* MnCoGa2 (space group P4/mmm): ML-r²SCAN ω_p 4.6 eV
* amorphous P14S50Te36: ML-r²SCAN+rVV10 (remark: a learned potential made the glass) gravimetric density 3.7 g/cc
* monoclinic Ba2SeF2 (space group #12), Se_F center: ML-HSE (remark: further charges may be stable) ε(0/1−) − E_v 1.1 eV
* F-43m InAs(111)A on F-43m InSb(111)A: ML-r²SCAN+rVV10 with HSE06 band edges VBM of InAs relative to InSb -0.3 eV
* 1T-TaSe2/monolayer PbI2 junction: ML-r²SCAN+rVV10 ideal work of separation (unrelaxed) 0.2 J/m^2
* In0.75Al0.25As/GaSb on AlP(110): ML-HSE06 + spin-orbit coupling (remark: this method failed a lab check) VBM of In0.75Al0.25As relative to GaSb -1.0 eV
* triclinic ThZn4S5 (space group #1): ML-r²SCAN estimated bandgap energy 0.6 eV
* Tl3AmF8 (space group I4/mmm): ML-r²SCAN m_h 6 m_e